Rough figures, taken from calculations and perturbed at random.

The predicted impurity segregation energy (interface minus bulk In0.5Al0.5As) for Se_As at the In0.5Al0.5As/In0.5Ga0.5As(001) interface (at a coverage of 0.72 × 10¹⁴ atoms cm⁻²), using approximate r²SCAN, is -0.11 eV.
The approximate PBE0 prediction for the E_bind (energy cost of separating the pair) for Sc_Hf^{0} + Sc_Hf^{0} ⇌ (Sc_Hf-Sc_Hf)^{0} of a nearest-neighbor Sc_Hf–Sc_Hf pair in monoclinic HfO2 is 1.36 eV.
The predicted conduction-band edge of the film above that of the substrate for an Y6WO12(11-20)/rhombohedral germanium telluride (11-20) junction, using approximate r²SCAN+rVV10 with HSE06 band edges, is about 0.73 eV.
According to approximate HSE, the E_bind (energy cost of separating the pair) for neutral pair from neutral constituents for F on O's site next to Ga on Ge's site in rutile GeO2 (P42/mnm) equals about 4.03 eV.
For Ga-doped Ni at 450 K, the approximate r²SCAN segregation energy at the most favorable site is -0.05 eV.
When Si0.75Ge0.25 on (001) Si with B substitution for either Ge or Si at the interface (at a coverage of 1.69 × 10¹⁴ atoms cm⁻²) (remark: the alloy is an ordered stand-in) is treated with approximate HSE, the impurity segregation energy (interface minus bulk Si0.75Ge0.25) is 0.0 eV.
For the p-SBH for cobalt monosilicide on top of β-Ga2O3(100) (remark: this method failed its lab check), the approximate r²SCAN with HSE06 band edges value is about 3.98 eV.
Approximate HSE puts the E_bind (energy cost of separating the pair) for neutral pair from neutral constituents for a nearest-neighbor V_Ge–V_Ge pair in zinc blende SiGe (F-43m, modeled as an ordered alloy) (remark: v_Ge–v_Ge(0) can rearrange into a lower defect; v_Ge(0) can rearrange into a lower defect) at 1.67 eV.
This section concerns a nearest-neighbor P_Si–O_i pair in zinc blende SiGe (modeled as an ordered alloy) (remark: P_Si–O_i(+1) can rearrange into a lower defect; P_Si(+1) can rearrange into a lower defect), whose E_bind (energy cost of separating the pair) for Fermi level in the middle of the gap in approximate HSE is about 0.3 eV.
For a system consisting of Al on Si's site next to Y on Zr's site in ZrSiO4 (I41/amd), the approximate PBE0 E_bind (energy cost of separating the pair) for Al_Si^{0} + Y_Zr^{0} ⇌ (Al_Si-Y_Zr)^{0} is 0.64 eV.
The entry for Si0.75Ge0.25 on (001) Si with N substitution for either Ge or Si at the interface (at a coverage of 0.84 × 10¹⁴ atoms cm⁻²) (remark: another sort of site lies lower; the alloy is an ordered stand-in; a nearly equal site gives another shift) records the approximate r²SCAN impurity segregation energy (interface minus bulk Si0.75Ge0.25) as -0.03 eV.
For interstitial He (He_i) diffusion in zinc blende GaSb (neutral charge state), the approximate r²SCAN E_mig for 3D diffusion is about 0.29 eV.
In the case of a-Ti0.50Si0.50/Si (contact sample 1, dopant: B_Si, plane 5, site 1, NN: 4 Si), the ΔE_seg (bulk reference) from approximate r²SCAN (VASP, relaxed, k points: 4) is about -0.6 eV.
For interstitial Ti (Ti_i) diffusion in garnet Y3Al5O12 (4+ charge state) (remark: In r2SCAN a form with the displaced host atom further from the guest, or the host further rearranged, lies up to 0.2 eV below the lowest compact form), the E_mig for 3D diffusion at the approximate HSE level of theory is 1.3 eV.
With exchange and correlation described by approximate HSE, the E_bind (energy cost of separating the pair) for La_Ca^{+} + V_Ca^{+} ⇌ (La_Ca-V_Ca)^{2+} for a nearest-neighbor La_Ca–V_Ca pair in fluorite CaF2 (remark: the host may rearrange around La_Ca–v_Ca(+2); a lower state of La_Ca–v_Ca(+2) may be missing; the host may rearrange around v_Ca(+1); a lower state of v_Ca(+1) may be missing) is -0.17 eV.
